Output of a DFT surrogate for known or invented materials:

We ran ML-r²SCAN on Y2Al2Ga2Pd11 (P3m1, trigonal) and found that its plasma frequency is 3.7 eV.

We ran ML-r²SCAN on La7S (Cmcm) and found that its plasma frequency is 2.1 eV.

We ran ML-r²SCAN on NiAu2Al6 (I4/mmm) and found that its plasma energy in r2SCAN is 7.5 eV.

When VCo5Ir6 (Immm, orthorhombic) is calculated with ML-r²SCAN, the plasma frequency is 3.9 eV.

When Ca2Au5Zn5 (Pmmm, orthorhombic) is calculated with ML-r²SCAN, the plasma frequency is 6.2 eV.

We ran ML-r²SCAN on Sr6Ag5Sn (Cmmm, orthorhombic) and found that its plasma frequency is 3.2 eV.

When CrNi2Ge2Si (I4/mmm, tetragonal) is calculated with ML-r²SCAN, the plasma frequency is 3.4 eV.

When TiZn4 (R-3m, rhombohedral) is calculated with ML-r²SCAN, the plasma frequency is 4.4 eV.

When SrAg8Al4 (I4/mmm, tetragonal) is calculated with ML-r2SCAN, from the Fermi surface, the mean plasma frequency is 5.1 eV.

When Ca3Y2Zn4Ag5 (P4/mnc) is calculated with ML-r²SCAN, the plasma frequency is 3.4 eV.

We ran ML-r²SCAN on Nb4Si (P4/nmm) and found that its plasma energy in r2SCAN is 3.9 eV.

We ran ML-r²SCAN on Al12Cu9Ni4Pt4Rh5 (Aea2, orthorhombic) and found that its plasma frequency is 3.8 eV.

We ran ML-r²SCAN on Sc2Ag2Ge3 (Cmcm, orthorhombic) and found that its plasma frequency is 2.7 eV.

We ran ML-r²SCAN on Sr8Au2Ge (Cm, monoclinic) and found that its plasma frequency is 1.5 eV.

When Hf3Zr7TlC9Sb (P-6m2, hexagonal) is calculated with ML-r²SCAN, the plasma frequency is 3.3 eV.

When BaCu5Ga (I-4m2, tetragonal) is calculated with ML-r²SCAN, the plasma frequency is 3.9 eV.

We ran ML-r²SCAN on TaNi2Zn (C2) and found that its plasma frequency is 3.3 eV.

When SrMn3HfN5 (Pmmn, orthorhombic) is calculated with ML-r²SCAN, the plasma frequency is 1.8 eV.

We ran ML-r²SCAN on TaAl3Co18 (Immm) and found that its plasma frequency is 3.5 eV.

We ran ML-r²SCAN on Cu2GeZn (P4/mmm, tetragonal) and found that its plasma frequency is 8.3 eV.

We ran ML-r²SCAN on InOs2 (Fd-3m, cubic) and found that its plasma frequency is 4.3 eV.

We ran ML-r²SCAN on MgPd2Sb (Cmcm, orthorhombic) and found that its plasma frequency is 4.9 eV.

We ran ML-r²SCAN on La2InCuBi2Ir3 (C2) and found that its plasma frequency is 2.6 eV.

When La13Mg2Co4Si9Ag6 (Pm) is calculated with ML-r²SCAN, the plasma frequency is 1.4 eV.

We ran ML-r²SCAN on Al3RuPt2Ga3 (P-62m) and found that its plasma frequency is 4.7 eV.

When BaCu3Zn (P21/m, monoclinic) is calculated with ML-r²SCAN, the plasma frequency is 3.8 eV.

When LaNi2SbAs (P4/nmm) is calculated with ML-r²SCAN, the plasma frequency is 3.6 eV.

We ran ML-r²SCAN on Ti6Nb3V5Ru9W (Imm2, orthorhombic) and found that its plasma frequency is 3.8 eV.

We ran ML-r2SCAN, from the Fermi surface on TaV4C5 (I4/m, tetragonal) and found that its mean plasma frequency is 4.9 eV.

We ran ML-r²SCAN on Sc2Zn2Ga (Cmmm, orthorhombic) and found that its plasma frequency is 4.5 eV.

We ran ML-r²SCAN on Sc3ZrGeAs3 (Pm-3m, cubic) and found that its plasma frequency is 2.7 eV.

When SrYSe2 (R-3m, rhombohedral) is calculated with ML-r2SCAN+rVV10, the plasma frequency is 4.3 eV.